Surrogate-model predictions

{"formula": "TiO2", "sg": "I41/amd", "case": "P migration by the interstitial mechanism, anatase, charge -1", "xc": "ML-estimated DFT-r2SCAN", "migration barrier [eV]": 1.39}
{"formula": "α-aluminum oxide", "sg": "R-3c", "case": "hafnium-tin pair (HfAl–SnAl)", "xc": "ML-DFT-HSE06", "remark": "shallow levels aren't counted", "double acceptor level (2−/1−) above E_v [eV]": 7.46}
{"formula": "SiC", "sg": "F-43m", "case": "Ni migration by the vacancy mechanism, 3C, on C's site, paired with a vacancy of C, charge +1", "xc": "surrogate DFT-r2SCAN", "migration barrier [eV]": 5.46}
{"formula": "wurtzite zinc oxide", "case": "interstitial barium diffusion, q = +2", "xc": "ML-DFT-HSE06", "migration barrier [eV]": 0.76}
{"formula": "cubic Y2O3", "sg": "Ia-3", "case": "Lu on Y's site next to interstitial Mn", "xc": "surrogate DFT-HSE06", "binding energy of the complex (Lu_Y^{0} + Mn_i^{1-} → (Lu_Y–Mn_i)^{1-}, isolated defects minus complex) [eV]": 0.19}
{"formula": "m-hafnia", "case": "tantalum-copper pair (Ta_Hf–Cu_i)", "xc": "surrogate DFT-HSE06", "remark": "shallow levels aren't counted", "double acceptor level (2−/1−) above E_v [eV]": 5.43}
{"formula": "SnO2", "sg": "P42/mnm", "case": "As migration by the interstitial mechanism, rutile, charge -1", "xc": "ML-predicted DFT-HSE06", "migration barrier [eV]": 1.02}
{"formula": "zinc blende gallium arsenide", "case": "vacancy-mediated iron diffusion on the gallium sublattice, q = -5", "xc": "ML-predicted DFT-HSE06", "migration barrier [eV]": 1.96}
{"formula": "rutile germania", "case": "interstitial phosphorus diffusion, q = -1", "xc": "ML-estimated DFT-r2SCAN", "migration barrier [eV]": 1.62}
{"formula": "low quartz (silica)", "case": "carbon-iron pair (C_i–Fe_i)", "xc": "ML-predicted DFT-HSE06", "binding energy of the complex (Fermi energy at the conduction band edge, isolated defects minus complex) [eV]": 1.14}
{"formula": "beta-Si3N4", "sg": "P63/m", "case": "Se on N's site next to interstitial H", "xc": "estimated DFT-HSE06", "binding energy of the complex (Fermi energy at mid-gap, isolated defects minus complex) [eV]": 0.43}
{"formula": "cubic diamond (carbon)", "case": "iron-antimony pair (FeC–SbC)", "xc": "ML-predicted DFT-HSE06", "binding energy of the complex (Fe_C^{1-} + Sb_C^{1+} → (Fe_C–Sb_C)^{0}, isolated defects minus complex) [eV]": 1.46}
{"formula": "HZO", "sg": "Pc", "case": "aluminum-antimony pair (AlHf–SbZr), an ordered alloy", "xc": "ML-estimated DFT-HSE06", "binding energy of the complex (neutral defects, isolated defects minus complex) [eV]": 3.65}
{"formula": "monoclinic zirconium dioxide", "case": "molybdenum-fluorine pair (Mo_Zr–F_i)", "xc": "estimated DFT-HSE06", "remark": "shallow levels aren't counted", "double acceptor level (2−/1−) above E_v [eV]": 4.67}
{"formula": "zinc blende SiGe", "sg": "F-43m", "case": "indium-antimony pair (InGe–SbGe), an ordered alloy", "xc": "surrogate DFT-HSE06", "binding energy of the complex (neutral defects, isolated defects minus complex) [eV]": 1.38}
{"formula": "AlAs", "sg": "F-43m", "case": "O migration by the vacancy mechanism, zinc-blende, on As's site, paired with a vacancy of As, charge 0", "xc": "estimated DFT-HSE06", "migration barrier [eV]": 2.55}
{"formula": "ZB indium phosphide", "case": "barium-cadmium pair (BaIn–CdIn)", "xc": "estimated DFT-HSE06", "binding energy of the complex (neutral defects, isolated defects minus complex) [eV]": 0.7}
{"formula": "wurtzite GaN", "sg": "P63mc", "case": "Cd on Ga's site next to interstitial Cr", "xc": "ML-estimated DFT-HSE06", "binding energy of the complex (Cd_Ga^{1-} + Cr_i^{2+} → (Cd_Ga–Cr_i)^{1+}, isolated defects minus complex) [eV]": 1.49}
{"formula": "fluorite-type cobalt disilicide", "case": "vacancy-mediated fluorine diffusion on the cobalt sublattice", "xc": "ML-estimated DFT-r2SCAN", "migration barrier [eV]": 3.25}
{"formula": "bixbyite scandia", "case": "beryllium-hafnium pair (BeSc–HfSc)", "xc": "ML-DFT-HSE06", "binding energy of the complex (Be_Sc^{0} + Hf_Sc^{1+} → (Be_Sc–Hf_Sc)^{1+}, isolated defects minus complex) [eV]": 0.21}
{"formula": "wurtzite aluminum nitride", "case": "tin-zinc pair (SnAl–ZnAl)", "xc": "ML-predicted DFT-HSE06", "remark": "shallow levels aren't counted", "transition level (2−/0) below E_c [eV]": 0.63}
{"formula": "hcp cobalt", "case": "vacancy-mediated hafnium diffusion on the cobalt sublattice", "xc": "ML-predicted DFT-r2SCAN", "migration barrier [eV]": 1.1}
{"formula": "hafnon (hafnium silicate)", "case": "aluminum-oxygen pair (AlSi–OHf)", "xc": "ML-DFT-HSE06", "remark": "shallow levels aren't counted", "transition level (4−/3−) above E_v [eV]": 5.27}
{"formula": "bixbyite indium(III) oxide", "case": "gallium-yttrium pair (GaIn–YIn)", "xc": "ML-estimated DFT-HSE06", "binding energy of the complex (Ga_In^{1+} + Y_In^{0} → (Ga_In–Y_In)^{1+}, isolated defects minus complex) [eV]": 0.15}
{"formula": "hexagonal La2O3", "sg": "P-3m1", "case": "Sn on La's site next to interstitial N", "xc": "surrogate DFT-HSE06", "binding energy of the complex (neutral defects, isolated defects minus complex) [eV]": 2.44}
{"formula": "diamond cubic silicon", "case": "selenium-lithium pair (Se_Si–Li_i)", "xc": "surrogate DFT-HSE06", "binding energy of the complex (neutral defects, isolated defects minus complex) [eV]": 0.54}
{"formula": "antiferrodistortive STO", "case": "iron-germanium pair (FeTi–GeSr)", "xc": "ML-predicted DFT-HSE06", "remark": "shallow levels aren't counted", "double acceptor level (2−/1−) below E_c [eV]": 0.33}
{"formula": "rock salt magnesium oxide", "case": "vacancy-mediated tellurium diffusion on the oxygen sublattice, q = +2", "xc": "ML-DFT-r2SCAN", "migration barrier [eV]": 3.27}
{"formula": "orthorhombic disilicon dinitride oxide", "case": "interstitial germanium diffusion, q = +1", "xc": "ML-estimated DFT-HSE06", "migration barrier [eV]": 0.69}
{"formula": "h-BN", "sg": "P63/mmc", "case": "W on B's site next to interstitial Mn", "xc": "ML-estimated DFT-HSE06", "binding energy of the complex (W_B^{1-} + Mn_i^{0} → (W_B–Mn_i)^{1-}, isolated defects minus complex) [eV]": 2.26}
{"formula": "zircon (ZrSiO4)", "case": "lanthanum-rhenium pair (LaSi–ReSi)", "xc": "ML-predicted DFT-HSE06", "remark": "shallow levels aren't counted", "acceptor ionization energy (1−/0) [eV]": 4.57}
{"formula": "InGaZnO4", "sg": "P2/m", "case": "As on In's site next to Mg on Ga's site, an ordered alloy", "xc": "ML-DFT-HSE06", "binding energy of the complex (Fermi energy at mid-gap, isolated defects minus complex) [eV]": 0.76}